ML-r²SCAN+rVV10 with HSE06 band edges gives the ThSiO₄(100) [I4₁/amd]/Ge(110) [Fd-3m] interface a valence-band offset (ThSiO₄ minus Ge) of -4.4 eV.

ML-r²SCAN+rVV10 with HSE06 band edges gives P63mc CuI(11-20) on R-3m Sb2Te3(0001) a valence-band offset (CuI minus Sb₂Te₃) of -0.2 eV.

ML-r²SCAN+rVV10 with HSE06 band edges gives the HgCdTe₂(100) [P-4m2] [zincblende (110)]/PtGeSe(100) [Pca2₁] interface a valence-band offset (HgCdTe₂ minus PtGeSe) of 0.1 eV.

ML-r²SCAN+rVV10 with HSE06 band edges gives the CaMg₂Bi₂(0001) [P-3m1]/In₆S₇(100) [P2₁/m] interface a valence-band offset (CaMg₂Bi₂ minus In₆S₇) of 0.8 eV.

ML-r²SCAN+rVV10 with HSE06 band edges predicts that the Ga₂Se₃(010) [Cc]/SiO₂(10-11) [P3₂21] interface, lattice match 4 has a valence-band offset (Ga₂Se₃ minus SiO₂) of 3.3 eV.

ML-r²SCAN+rVV10 with HSE06 band edges predicts that the SrO(100) [Fm-3m]/LiRhO₂(10-14) [R-3m] interface has a valence-band offset (SrO minus LiRhO₂) of -1.1 eV.

ML-r²SCAN+rVV10 with HSE06 band edges gives Fm-3m K2Se(111) on I-4 Cu2ZnSnS4(100) a valence-band offset (K₂Se minus Cu₂ZnSnS₄) of 0.9 eV.

ML-r²SCAN+rVV10 with HSE06 band edges predicts that the SrZrN₂(10-14) [R-3m]/Al₂O₃(01-12) [R-3c] interface has a valence-band offset (SrZrN₂ minus Al₂O₃) of 2.6 eV.

ML-r²SCAN+rVV10 with HSE06 band edges gives the ZnS(110) [F-43m]/BaMoO₄(001) [I4₁/a] interface a valence-band offset (ZnS minus BaMoO₄) of 2.5 eV.

ML-r²SCAN+rVV10 with HSE06 band edges gives R-3m B6O(01-12) on P21/c Ba3As14(010) a valence-band offset (B₆O minus Ba₃As₁₄) of -0.7 eV.

ML-r²SCAN+rVV10 with HSE06 band edges predicts that R-3m Sr3P2O8(0001) on Fm-3m Rb2PbCl6(110) has a valence-band offset (Sr₃P₂O₈ minus Rb₂PbCl₆) of 1.4 eV.

ML-r²SCAN+rVV10 with HSE06 band edges gives the Ga₄GeO₈(001) [C2/m]/AlSb(110) [F-43m] interface a valence-band offset (Ga₄GeO₈ minus AlSb) of -3.3 eV.

ML-r²SCAN+rVV10 with HSE06 band edges gives the InN(11-20) [P6₃mc]/InGaO₃(0001) [P6₃/mmc] interface a valence-band offset (InN minus InGaO₃) of 1.5 eV.

ML-r²SCAN+rVV10 with HSE06 band edges gives the CdS(10-10) [P6₃mc]/Ca₄Bi₂O(001) [I4/mmm] interface a valence-band offset (CdS minus Ca₄Bi₂O) of -2.2 eV.

ML-r²SCAN+rVV10 with HSE06 band edges gives P-3m1 MgBr2(0001) on P-3m1 PdS2(0001) a valence-band offset (MgBr₂ minus PdS₂) of -2.3 eV.

ML-r²SCAN+rVV10 with HSE06 band edges predicts that the Ba₃V₂O₈(01-12) [R-3m]/ZnTiO₃(10-14) [R-3] interface has a valence-band offset (Ba₃V₂O₈ minus ZnTiO₃) of 0.0 eV.